# Properties predicted by machine learning for real and hypothetical materials (not calculations)

- Ag with Mg in solid solution (900 K): ML-r2SCAN intergranular segregation free energy -0.13 eV